Crystal & Space group & Case & Method & Result \\
\hline
rhombohedral CaZrGa$_2$O$_6$ & R$\bar{3}$ & - & ML-DFT-r2SCAN & lattice contribution to the thermal conductivity at 300 K (directional average, single isotope per element, r2SCAN + BTE) 5.8 W m⁻¹ K⁻¹ \\
orthorhombic MnSbS$_3$ & Pnma & temperature: 300 & ML-r2SCAN+rVV10 & lattice contribution to the thermal conductivity at 300 K (directional average, single isotope per element, r2SCAN + BTE) 1.66 W m⁻¹ K⁻¹ \\
tetragonal PbCaTe$_2$ & P4/nmm & evaluated at temperature T = 300 K & ML-r2SCAN+rVV10 & lattice thermal conductivity κ$_l$ in the absence of isotopic disorder 2.01 W m⁻¹ K⁻¹ \\
tetragonal Zn$_4$CaO$_5$ & P$\bar{4}$m2 & temperature: 300 & ML-DFT-r2SCAN & lattice contribution to the thermal conductivity at 300 K (directional average, single isotope per element, r2SCAN + BTE) 14.6 W m⁻¹ K⁻¹ \\
monoclinic Al$_4$MgAs$_4$Te & P2$_1$ & temperature: 300 & ML-DFT-r2SCAN & lattice contribution to the thermal conductivity at 300 K (directional average, single isotope per element, r2SCAN + BTE) 21.5 W m⁻¹ K⁻¹ \\
rhombohedral RuAgCa$_2$O$_6$ & R3 & evaluated at temperature T = 300 K & ML-DFT-r2SCAN & lattice thermal conductivity κ$_l$ in the absence of isotopic disorder 3.5 W m⁻¹ K⁻¹ \\
tetragonal GaZn$_2$LiS$_4$ & I$\bar{4}$2m & evaluated at temperature T = 300 K & ML-DFT-r2SCAN & lattice thermal conductivity κ$_l$ in the absence of isotopic disorder 16.7 W m⁻¹ K⁻¹ \\
orthorhombic Ir$_3$Mo$_{16}$V$_3$S$_{43}$ & Pmn2$_1$ & evaluated at temperature T = 300 K & ML-r2SCAN+rVV10 & lattice thermal conductivity κ$_l$ in the absence of isotopic disorder 17.9 W m⁻¹ K⁻¹ \\
K3PaO4 & Cmmm & at 300 K & ML-DFT-r2SCAN & lattice thermal conductivity κ$_l$ in the absence of isotopic disorder 3.22 W m⁻¹ K⁻¹ \\
PdHf2O6 & Pbcn & temperature: 300 & ML-DFT-r2SCAN & lattice contribution to the thermal conductivity at 300 K (directional average, single isotope per element, r2SCAN + BTE) 9.0 W m⁻¹ K⁻¹ \\
Tm2Bi6Te3WO24 & P212121 & at 300 K & ML-DFT-r2SCAN & lattice thermal conductivity κ$_l$ in the absence of isotopic disorder 1.44 W m⁻¹ K⁻¹ \\
monoclinic YLiI$_4$ & P2/m & evaluated at temperature T = 300 K & ML-r2SCAN+rVV10 & lattice thermal conductivity κ$_l$ in the absence of isotopic disorder 0.87 W m⁻¹ K⁻¹ \\
tetragonal SnZn$_2$SiAs$_4$ & I$\bar{4}$ & evaluated at temperature T = 300 K & ML-DFT-r2SCAN & lattice thermal conductivity κ$_l$ in the absence of isotopic disorder 16.0 W m⁻¹ K⁻¹ \\
Ca3MgBe24Zn4O32 & P63 & at 300 K & ML-DFT-r2SCAN & lattice thermal conductivity κ$_l$ in the absence of isotopic disorder 10.9 W m⁻¹ K⁻¹ \\
orthorhombic Sr$_6$Te$_3$S$_2$O & Fmm2 & evaluated at temperature T = 300 K & ML-r2SCAN+rVV10 & lattice thermal conductivity κ$_l$ in the absence of isotopic disorder 1.84 W m⁻¹ K⁻¹ \\
monoclinic TiCu$_3$CsSe$_4$ & P2$_1$/m & - & ML-r2SCAN+rVV10 & lattice contribution to the thermal conductivity at 300 K (directional average, single isotope per element, r2SCAN + BTE) 0.75 W m⁻¹ K⁻¹ \\
triclinic GaPdO$_6$ & P$\bar{1}$ & evaluated at temperature T = 300 K & ML-r2SCAN+U & lattice thermal conductivity κ$_l$ in the absence of isotopic disorder 10.6 W m⁻¹ K⁻¹ \\
KTlSnSe5 & I4/mcm & at 300 K & ML-r2SCAN+rVV10 & lattice thermal conductivity κ$_l$ in the absence of isotopic disorder 0.50 W m⁻¹ K⁻¹ \\
orthorhombic BaSi$_2$O$_5$ & Cmcm & - & ML-DFT-r2SCAN & lattice contribution to the thermal conductivity at 300 K (directional average, single isotope per element, r2SCAN + BTE) 3.8 W m⁻¹ K⁻¹ \\
rhombohedral GaYF$_6$ & R$\bar{3}$ & evaluated at temperature T = 300 K & ML-r2SCAN+U & lattice thermal conductivity κ$_l$ in the absence of isotopic disorder 2.38 W m⁻¹ K⁻¹ \\
melilite-type MnBa$_2$Si$_2$O$_7$ & - & evaluated at temperature T = 300 K & ML-r2SCAN+U & lattice thermal conductivity κ$_l$ in the absence of isotopic disorder 2.58 W m⁻¹ K⁻¹ \\
triclinic Al$_{22}$Zn$_7$O$_{40}$ & P1 & - & ML-DFT-r2SCAN & lattice contribution to the thermal conductivity at 300 K (directional average, single isotope per element, r2SCAN + BTE) 17.3 W m⁻¹ K⁻¹ \\
Tl2Sb2TeSe2S3 & P-1 & - & ML-DFT-r2SCAN & lattice contribution to the thermal conductivity at 300 K (directional average, single isotope per element, r2SCAN + BTE) 0.41 W m⁻¹ K⁻¹ \\
orthorhombic Ru$_2$In$_6$Nb$_5$O$_{23}$ & Cmm2 & evaluated at temperature T = 300 K & ML-DFT-r2SCAN & lattice thermal conductivity κ$_l$ in the absence of isotopic disorder 4.3 W m⁻¹ K⁻¹ \\